Output of a DFT surrogate for materials that may not exist:

| crystal | functional | remark | electron barrier [eV] |
|---|---|---|---|
| CaGe₂ on an AlN(101̄0) substrate | ML-r2SCAN with HSE06 band edges | this method failed a lab check | 2.41 |
| RhPb on a β-Ga₂O₃(001) substrate | ML-r2SCAN with HSE06 band edges | this method failed a lab check | 0.90 |